Machine-learning estimates, not calculations

According to ML-HSE06, Mg on Be's site next to Sc on Be's site in wurtzite BeO in P63mc (remark: shallow levels aren't counted) has a (+/-) thermodynamic transition level above the valence band edge of 7.53 eV.
At the ML-predicted HSE06 level, potassium in an interstitial position next to substitutional tellurium on the nitrogen site in beta-silicon nitride shows a pairing energy for Te_N^• + K_i^• ⇌ (Te_N–K_i)^•• (positive means attraction) of -0.36 eV.
According to surrogate HSE06, substitutional lanthanum on the silicon site next to substitutional aluminum on the silicon site in 4H-silicon carbide in P6_3mc has a pairing energy for neutral defects (positive means attraction) of 0.94 eV.
At the surrogate HSE06 level, substitutional tin on the zirconium site next to substitutional iron on the zirconium site in monoclinic zirconium dioxide in P2_1/c shows a pairing energy for Fe_Zr^• + Sn_Zr^× ⇌ (Fe_Zr–Sn_Zr)^• (positive means attraction) of 0.09 eV.
At the estimated HSE06 level, potassium in an interstitial position next to substitutional phosphorus on the silicon site in α-quartz silica (remark: shallow levels aren't counted) shows a (2+/0) thermodynamic transition level above the valence band edge of 4.36 eV.
According to estimated HSE06, substitutional tungsten on the aluminum site next to substitutional calcium on the aluminum site in 2H-aluminum nitride has a pairing energy for Ca_Al′ + W_Al^• ⇌ (Ca_Al–W_Al)^× (positive means attraction) of 0.68 eV.
According to ML-predicted r2SCAN, the aluminum–vacancy pair moving on the indium sublattice in zinc-blende indium phosphide (q = -3) has a migration barrier of 2.28 eV.
At the ML-estimated r2SCAN level, interstitial titanium (Ti_i) diffusion in wurtzite zinc oxide (q = 0) shows a migration barrier of 1.03 eV.
At the ML-estimated HSE06 level, lithium in an interstitial position next to substitutional aluminum on the germanium site in zinc-blende SiGe (ordered mixed crystal) shows a pairing energy for EF at the CBM (positive means attraction) of 0.45 eV.
At the ML-HSE06 level, Lu on Hf's site next to interstitial Mn in monoclinic HfO2 in P21/c shows a pairing energy for Lu_Hf′ + Mn_i^× ⇌ (Lu_Hf–Mn_i)′ (positive means attraction) of 0.16 eV.
According to estimated HSE06, a gallium interstitial next to substitutional carbon on the gallium site in alpha-gallium nitride (remark: shallow levels aren't counted) has a (2+/+) thermodynamic transition level above the valence band edge of 2.48 eV.
According to ML-estimated HSE06, Mo on S's site next to Te on S's site in 2H-MoS2 in P63/mmc has a pairing energy for Mo_S^• + Te_S^× ⇌ (Mo_S–Te_S)^• (positive means attraction) of 0.03 eV.
At the ML-r2SCAN level, interstitial silicon (Si_i) diffusion in β-gallium(III) oxide (q = 0) shows a migration barrier of 0.62 eV.
According to ML-predicted HSE06, the tellurium–vacancy pair moving on the oxygen sublattice in θ-aluminum oxide (q = +2) has a migration barrier of 3.05 eV.
At the ML-r2SCAN level, interstitial copper (Cu_i) diffusion in orthorhombic yttrium fluoride (q = 0) shows a migration barrier of 0.56 eV.
According to ML-HSE06, Ta on In's site next to a vacancy of In in CuAu-I ordered InGaAs2 in P-4m2 (an ordered alloy) (remark: shallow levels aren't counted) has a (0/-) thermodynamic transition level above the valence band edge of 0.37 eV.
According to estimated HSE06, hydrogen in an interstitial position next to beryllium in an interstitial position in anatase titanium dioxide has a pairing energy for Be_i^•• + H_i^• + 2 e⁻ ⇌ (Be_i–H_i)^• (positive means attraction) of -0.11 eV.
According to ML-HSE06, sodium in an interstitial position next to beryllium in an interstitial position in silicon-I has a pairing energy for EF at the VBM (positive means attraction) of -0.69 eV.
According to surrogate HSE06, substitutional molybdenum on the aluminum site next to substitutional chlorine on the arsenic site in B3 aluminum arsenide has a pairing energy for Cl_As^•• + Mo_Al^• ⇌ (Cl_As–Mo_Al)^••• (positive means attraction) of -0.28 eV.
At the surrogate HSE06 level, hydrogen in an interstitial position next to chromium in an interstitial position in cassiterite (tin dioxide) (remark: shallow levels aren't counted) shows a (2+/+) thermodynamic transition level above the valence band edge of 2.03 eV.
According to ML-predicted HSE06, potassium in an interstitial position next to substitutional aluminum on the tin site in alpha-tin monoxide in P4/nmm has a pairing energy for EF at the CBM (positive means attraction) of 0.44 eV.
At the ML-HSE06 level, Ca on B's site next to interstitial Na in BN in F-43m shows a pairing energy for neutral defects (positive means attraction) of 6.01 eV.
At the ML-HSE06 level, the silicon vacancy next to substitutional arsenic on the zirconium site in zirconium silicate in I4_1/amd (remark: shallow levels aren't counted) shows a (0/3-) thermodynamic transition level above the valence band edge of 2.65 eV.
According to ML-r2SCAN, Ni migration by the interstitial mechanism in C in Fd-3m (diamond-cubic, charge +2) has a migration barrier of 1.07 eV.
At the estimated HSE06 level, substitutional molybdenum on the copper site next to substitutional fluorine on the oxygen site in copper(I) oxide in Pn-3m shows a pairing energy for EF at the VBM (positive means attraction) of -0.7 eV.
According to ML-HSE06, substitutional lithium on the lanthanum site next to substitutional arsenic on the oxygen site in hexagonal lanthana has a pairing energy for As_O^••• + Li_La′′ ⇌ (As_O–Li_La)^• (positive means attraction) of 2.74 eV.
According to ML-estimated HSE06, Hf on Al's site next to Mn on La's site in rhombohedral LaAlO3 in R-3c has a pairing energy for neutral defects (positive means attraction) of 3.76 eV.
At the estimated HSE06 level, substitutional selenium on the oxygen site next to substitutional scandium on the strontium site in tetragonal STO in I4/mcm shows a pairing energy for Fermi level at the host's own trapped hole's level (positive means attraction) of 0.38 eV.
According to surrogate HSE06, a substitutional sulfur dopant next to a substitutional magnesium dopant in diamond-cubic germanium has a pairing energy for Mg_Ge′′ + S_Ge^•• ⇌ (Mg_Ge–S_Ge)^× (positive means attraction) of 1.97 eV.
At the estimated r2SCAN level, the lanthanum–vacancy pair moving on the scandium sublattice in bixbyite scandia (q = -3) shows a migration barrier of 2.88 eV.
At the estimated HSE06 level, copper in an interstitial position next to substitutional lithium on the gallium site in 3C-gallium phosphide shows a pairing energy for EF at the VBM (positive means attraction) of 0.93 eV.
At the ML-HSE06 level, carbon in an interstitial position next to substitutional hafnium on the indium site in c-indium(III) oxide shows a pairing energy for EF at midgap (positive means attraction) of -1.42 eV.